Surrogate-model predictions

ML-predicted HSE06 run on α-quartz SiO2, B on Si's site next to Zn on Si's site finished: charge-conserving binding energy for B_Si(0) + Zn_Si(-1) → B_Si–Zn_Si(-1) = 1.42 eV
ML-estimated HSE06 run on wurtzite AlN, manganese in place of one aluminum atom beside substitutional iron on the aluminum sublattice finished: binding energy of the 0 complex = 0.23 eV
surrogate HSE06 run on wurtzite GaN, Al replacing a Ga atom paired with Se on the N site finished: binding energy for all-neutral constituents = -0.09 eV
surrogate HSE06 run on diamond cubic Si, complex of a vanadium interstitial and Sr on a lattice site (remark: shallow levels aren't counted) finished: transition level above valence band (+1/0) = 0.57 eV
surrogate HSE06 run on hafnon (HfSiO4), Mg substituting for Hf paired with Y on the Si site (remark: shallow levels aren't counted) finished: 0/-1 level, VBM-referenced = 1.27 eV
estimated HSE06 run on cubic BN, nearest-neighbour pair of one Cu atom in an interstitial position and S on the N sublattice finished: binding energy, neutral complex from neutral partners = 2.29 eV
ML-HSE06 run on cuprite (Cu2O), substitutional Ti on the Cu site in the first coordination shell of one Hf atom in place of a host Cu atom finished: binding energy of the +2 complex = -0.3 eV
ML-estimated HSE06 run on θ-Al2O3, nearest-neighbor pair of Zr substituting for Al and In replacing an Al atom finished: neutral complex dissociation energy = 0.13 eV
estimated HSE06 run on crystalline InGaZnO4, with Ga and Zn ordered in rows, P on Zn's site next to a vacancy of O (remark: shallow levels aren't counted) finished: thermodynamic +3/+1 level above the valence band = 2.5 eV
surrogate HSE06 run on monoclinic Ga2O3, S on O's site next to interstitial O finished: binding energy (positive if they attract) (S_O(0) + O_i(0) → S_O–O_i(0)) = 0.58 eV
ML-predicted HSE06 run on diamond, C atom at an interstitial site paired with an extra, interstitial Cl atom finished: binding energy (attraction positive) for C_i(-1) + Cl_i(0) → C_i–Cl_i(-1) = 4.84 eV
surrogate HSE06 run on 4H-SiC, Sb-on-Si substitution immediately neighbouring C substituting for Si finished: energy released by the reaction C_Si(0) + Sb_Si(+1) + 2 e⁻ → C_Si–Sb_Si(-1) = 0.21 eV